These calculated values have been blurred a little, so none is exact

formula; system; functional; remark; result
wurtzite GaN; Mg on Ga's site next to P on N's site; approximate HSE06; Mg_Ga–P_N can rearrange into a lower defect; binding energy (positive if they attract) (Mg_Ga(-1) + P_N(+1) → Mg_Ga–P_N(0)) 0.69 eV
monoclinic HfO2; first-neighbour pair formed by one Si atom in place of a host Hf atom and the Sc-on-Hf substitution; approximate HSE06; -; -1/-2 level relative to the VBM 4.66 eV
4H-SiC; B_Si substitution paired with a Cl atom occupying a C site; approximate HSE06; -; binding energy (positive if they attract) (B_Si(-1) + Cl_C(+2) → B_Si–Cl_C(+1)) 2.58 eV
α-Al2O3; Ca on Al's site next to F on O's site; approximate HSE06; -; (0/-2) level measured from the valence band maximum 7.57 eV